Zr$_{10}$GeSb$_{6}$ [P$\bar{3}$1m] by ML-DFT-r2SCAN -> predicted VBM–CBM gap 0.00 eV
La$_{3}$Ir on top of ZrO$_{2}$, with 7 interfacial O atoms per nm² by ML-DFT-r2SCAN (remark: a learned potential made the glass; this method failed a lab check) -> effective work function 3.51 eV
(ZrO$_{2}$)$_{0.82}$(P$_{2}$O$_{5}$)$_{0.067}$(B$_{2}$O$_{3}$)$_{0.056}$(GeO$_{2}$)$_{0.056}$ glass by ML-r2SCAN+rVV10 (remark: a learned potential made the glass) -> Young's modulus (Y) 112 GPa
MgMn$_{4}$O$_{5}$ [I4/mmm] by ML-r2SCAN, quasi-harmonic to first order -> mean linear thermal expansion coefficient at room temperature from r2SCAN 11.4 10⁻⁶/K
crystalline Pb$_{3}$Zr on top of ZrO$_{2}$ by ML-DFT-r2SCAN (remark: a learned potential made the glass; this method failed a lab check) -> effective work function 3.78 eV
C$_{4}$H$_{18}$Cl$_{2}$O$_{9}$P$_{2}$ [P1] by ML-r2SCAN+rVV10 -> valence-band hole effective mass 19.9 m_e
C$_{9}$Na$_{9}$BrN$_{4}$O [P$\bar{1}$] by ML-r2SCAN+rVV10 -> m$_{e}$* 1.41 m_e
Ga$_{23}$Ge$_{37}$Si$_{7}$S$_{33}$ glass (at.%) by an ML model of a learned potential -> density ρ 3.94 g cm⁻³
film of RuAl(110) on Ta$_{2}$C(01$\bar{1}$2) by ML-r2SCAN+rVV10 (remark: this method failed a lab check) -> work of separation 3.95 J/m²
discandium carbide [P$\bar{3}$m1], (01$\bar{1}$1) face by ML-DFT-r2SCAN -> work function Φ 3.24 eV
ordered Ga$_{0.5}$Al$_{0.5}$F$_{3}$ [R$\bar{3}$], $\mathrm{Mn_{Ga}}$ center by ML-r2SCAN with HSE06 band edges (remark: further charges may be stable) -> trap level E$_{t}$ − E$_{v}$ (0/-) 5.76 eV
Sr$_{5}$In$_{6}$Ir$_{3}$Pt$_{6}$ [R$\bar{3}$m] by ML-DFT-r2SCAN -> incompressibility 93 GPa
film of Cd(0001) on BaF$_{2}$(110) by ML-r2SCAN+rVV10 with HSE06 band edges -> n-type barrier height 3.46 eV
Pt$_{3}$AgGa$_{2}$ [P4/mmm], neutral $\mathrm{Va_{Ag}}$ center, silver chemical potential at its upper limit by ML-DFT-r2SCAN -> formation energy 0.47 eV
MnAu$_{4}$Zn$_{2}$ [I4/mmm] by ML-DFT-r2SCAN -> predicted VBM–CBM gap 0.00 eV
amorphous SiO$_{2}$–HfO$_{2}$ dielectric stack incorporating a layer of Al–V–O with cation fractions of 50% Al and 50% V by ML-DFT-r2SCAN (remark: a learned potential made the glass; this method failed a lab check; the HfO2 is largely crystalline) -> V$_{t}$ shift 0.029 V
Cmcm BaPdS2(010) on Cm ScAl3N4(010) [wurtzite (11-20)] by ML-r2SCAN+rVV10 with HSE06 band edges -> VBO (BaPdS$_{2}$ relative to ScAl$_{3}$N$_{4}$) 0.94 eV
ordered TiGe$_{0.125}$Si$_{0.875}$ [P$\bar{1}$] by ML-r2SCAN, quasi-harmonic to first order -> mean linear thermal expansion coefficient at room temperature from r2SCAN 8.3 10⁻⁶/K
junction between Ga$_{0.1875}$Al$_{0.8125}$As and AlP, (001) orientation, at the in-plane lattice constant of InP by ML-HSE06 with spin–orbit coupling (remark: this method failed a lab check) -> CBO (AlP relative to Al$_{0.8125}$Ga$_{0.1875}$As) -0.42 eV
(HfO$_{2}$)$_{0.631}$(ZrO$_{2}$)$_{0.299}$(B$_{2}$O$_{3}$)$_{0.07}$ glass by ML-r2SCAN with HSE06's shift (remark: a learned potential made the glass; this method failed a lab check) -> predicted band gap energy by the Tauc method 5.31 eV
Sr$_{3}$Bi$_{8}$ZnO$_{24}$ [P$\bar{3}$1m] by ML-DD-r2SCANH with spin-orbit coupling -> predicted VBM–CBM gap 3.05 eV
amorphous Ge45Ba40Bi8N7 oxide by ML-DFT-r2SCAN (remark: a learned potential made the glass) -> ε(0) 12.0
ZrTi$_{2}$Se$_{6}$ [C2/c] by ML-DFT-r2SCAN -> average LTC at room temperature excluding isotope scattering, from r2SCAN Boltzmann transport calculations 2.32 W m⁻¹ K⁻¹
Si$_{0.77}$La$_{0.12}$Mg$_{0.11}$O$_{1.2}$N$_{0.42}$ glass by an ML model of a learned potential -> density ρ 3.15 g cm⁻³
SrV$_{2}$O$_{2}$(PO$_{4}$)$_{2}$ [Fddd] by ML-DFT-HSE06 -> predicted VBM–CBM gap 3.00 eV
MgPd contact on AlGaN$_{2}$(000$\bar{1}$) by ML-r2SCAN with HSE06 band edges (remark: this method failed a lab check) -> n-type barrier height 2.20 eV
silver antimony selenide [P$\bar{3}$m1], $\mathrm{N_{Se}}$ center, under the most favorable growth conditions for the defect by ML-r2SCAN with HSE06 band edges (remark: further charges may be stable) -> formation energy (E$_{F}$ = E$_{g}$/2) 2.81 eV
amorphous Si90Mg10 oxynitride with 49% N by ML-r2SCAN+rVV10 (remark: a learned potential made the glass) -> density ρ 2.76 g cm⁻³
(Al$_{2}$O$_{3}$)$_{0.361}$(SiO$_{2}$)$_{0.327}$(ZrO$_{2}$)$_{0.313}$ glass by ML-r2SCAN+rVV10 (remark: a learned potential made the glass) -> Young's modulus (Y) 120 GPa
CaHf$_{18}$Zn$_{6}$O$_{43}$ [Pnnm] by ML-DFT-r2SCAN -> valence-band hole effective mass 2.95 m_e
Ir(100)/GaS monolayer junction by ML-r2SCAN+rVV10 -> unrelaxed work of separation W$_{sep}$ 1.44 J/m²
RuZr$_{3}$ [Cmmm] by ML-DFT-r2SCAN -> formation energy per atom -0.32 eV atom⁻¹